At the ML-DFT (r2SCAN) level, Al₂Mn₅Ca₃Si₅ (I4mm, no. 107) shows an estimated band gap of 0.0 eV.

According to ML-r²SCAN+rVV10, GaInCs₂Te₄ (C2/c, no. 15) has an estimated band gap of 1.5 eV.

According to ML-DFT (r2SCAN), Ir₂Tb₂Si (C2/c, no. 15) (remark: 4f levels left out) has an estimated band gap of 0.0 eV.

According to ML-r²SCAN+U, CuFe₂LiF₁₂ (P4/m, no. 83) has an estimated band gap of 1.1 eV.

At the ML-r²SCAN+U+rVV10 level, CrGe₂La₆ (C2/c, no. 15) shows an estimated band gap of 0.0 eV.

According to ML-DFT (r2SCAN), Al₂Nb₅Si₅As₄ (P1, no. 1) has an estimated band gap of 0.0 eV.

According to ML-r²SCAN+rVV10, MgK₂Rb₂As₂ (R-3m, no. 166) has an estimated band gap of 0.6 eV.

At the ML-DFT (r2SCAN) level, Ta₂Ti₂C₃ (C2/m, no. 12) shows an estimated band gap of 0.0 eV.